Rough figures, taken from calculations and perturbed at random

Crystal	Symmetry	Case	Theory	Remark	Result
4H-SiC	-	1NN complex of a single C atom replacing Si with the Cl-on-C substitution	approximate HSE06	C_Si–Cl_C can rearrange into a lower defect	ε(+2/+1) − E_V 1.62 eV
m-HfO2	-	indium replacing a hafnium atom	approximate HSE06	-	position of the 0/-1 level above the VBM -0.12 eV
A-type La2O3	-	first-neighbour pair formed by the F-on-O substitution and a single Al atom replacing La	approximate HSE06	-	transition level above valence band (+1/0) 4.49 eV
wurtzite GaN	-	Mg-on-Ga substitution with F at an interstitial site as its nearest neighbour	approximate HSE06	Mg_Ga–F_i can rearrange into a lower defect	transition level for 0/-1 relative to the VBM 1.18 eV
monoclinic ZrO2	P21/c	F on O's site next to N on O's site	approximate HSE06	F_O–N_O(+6) may not be converged; F_O–N_O(+5) may not be converged	+6/+5 ionization level above the VBM 0.37 eV
silicon	-	Au_Si-Se_Si pair	approximate HSE06	-	+1/0 thermodynamic level (from VBM) 0.26 eV
anatase TiO2	-	Y on the Ti sublattice next to substitutional N on the O site	approximate HSE06	N_O–Y_Ti(+4) has rearranged away from the named sites; N_O–Y_Ti(+4) may not be converged; the host may rearrange around N_O–Y_Ti(+4)	+4/+1 ionization level above the VBM 2.28 eV
alpha-Al2O3	R-3c	nearest-neighbor pair of zirconium in place of one aluminum atom and a titanium atom occupying an aluminum site	approximate HSE06	-	transition level above valence band (-1/-2) 7.99 eV
HfZrO4	Pc	substitutional Sc on the Hf site with the W_Hf substitutional defect as its nearest neighbour, an ordered alloy	approximate HSE06	some electrons of Sc_Hf–W_Hf(-4) may be the host's own; some electrons of Sc_Hf–W_Hf(-5) may be the host's own	transition level for -4/-5 relative to the VBM 5.29 eV